Approximate values: calculated results with some random noise added.

With approximate DFT (r2SCAN), the segregation energy per defect for the Σ17(530) Mo GB with C_i at site 2 is -2.58 eV.
Going by approximate LDA (Quantum ESPRESSO, on a learned potential's structure), the segregation energy per defect for the Σ11(113) molybdenum grain boundary co-doped with carbon and sulfur at interstitial positions 1 and 3 respectively and with the host atom removed from its largest-volume site should be about -0.5 eV.
Within approximate DFT (r2SCAN), the segregation energy per defect for the (20-23) ruthenium grain boundary containing an interstitial oxygen impurity in cavity 1 comes to -2.6 eV.
If you need the segregation energy per defect for a (10-13) ruthenium grain boundary doped with S interstitially in void 1 and substitutionally on the loosely packed Ru site, approximate LDA (Quantum ESPRESSO, on a learned potential's structure) gives -1.4 eV.
The short answer is that the approximate r2SCAN (VASP) segregation energy per defect for the N-doped Co Σ9(221) grain boundary (interstitial site 1) is -0.6 eV.
In this work, the segregation energy per defect for a Σ5(210) grain boundary in molybdenum with carbon replacing the host atom at the small-volume site at the approximate DFT (r2SCAN) level is about -2.85 eV.
The short answer is that the approximate r2SCAN (Ansatz, on a learned potential's structure, mesh ang: 32) segregation energy per defect for a 3-fold supercell of the Σ11(113) grain boundary in copper with sulfur replacing the host atom at the most spacious site is about -0.2 eV.
